| Compound | Space group | Theory | Daylight through a 10 nm film [%] |
|---|---|---|---|
| Sr₄As₄Ru₃Rh | I4₁/amd | ML-r²SCAN | 36.1 |
| Hf₉Ge₂C | C2/m | ML-r²SCAN | 24.4 |
| ScZrPtZn | F-43m | ML-r²SCAN | 42.0 |
| Ti₂AuSc₄In₃ | P-4m2 | ML-r²SCAN | 27.7 |
| Y₆Tm₂Bi₂Pb₃O₄ | P1 | ML-r²SCAN+rVV10 | 35.7 |
| BaAu₃Ge | I4mm | ML-r²SCAN | 26.4 |
| TiBa₇ | P4/mmm | ML-r²SCAN | 45.9 |
| Ti₄RuC₂ | Cmcm | ML-r²SCAN | 22.0 |
| Ce3Ir11B4 | P6/mmm | ML-r²SCAN | 16.5 |
| Sr₂Pd₂Ga₃ | C2/m | ML-r²SCAN | 34.0 |
| Co₂WMn | I-42m | ML-r²SCAN | 13.3 |
| SrRh₄Sn₃ | P4/mmm | ML-r²SCAN | 28.2 |
| RhZr3S6 | R-3 | ML-r²SCAN | 49.5 |
| SrRu₄Zn₁₂ | Im-3 | ML-r²SCAN | 28.2 |
| Ba₂Pt₆SnIn | C2/m | ML-r²SCAN | 23.1 |
| Y2ZnGa3 | Pmm2 | ML-r²SCAN | 30.6 |
| LaNiAl3 | I-4m2 | ML-r²SCAN | 23.1 |
| Zr₂ZnFe₄Sb₅Rh | Cm | ML-r²SCAN | 23.3 |
| ScAl₂In | P4/mmm | ML-r²SCAN | 12.0 |
| Ca₂VN₆ | P321 | ML-r²SCAN | 47.7 |
| PdY₈ | P2₁ | ML-r²SCAN | 29.9 |
| La₂SnSb₄ | P-42m | ML-r²SCAN+rVV10 | 29.1 |
| HfRhRuCu | P-43m | ML-r²SCAN | 22.8 |
| TlHfCuAs₃ | P2₁/m | ML-r²SCAN | 29.6 |
| YHf₂Sc | Immm | ML-r²SCAN | 22.8 |
| Sr₂ScSn₆ | Amm2 | ML-r²SCAN | 26.6 |
| Ca5Y4Al6Co3 | Cmmm | ML-r²SCAN | 28.4 |
| Sc₂VCu₂ | P4/mbm | ML-r²SCAN | 29.2 |
| SrAu₃Al₃ | Pmmn | ML-r²SCAN | 35.3 |
| SrNi₃Au | I4₁/acd | ML-r²SCAN | 27.1 |
| CaIrPdGa | I-4m2 | ML-r²SCAN | 26.9 |
| Sc₃Sb₂RhGa₃ | P-62m | ML-r²SCAN | 23.2 |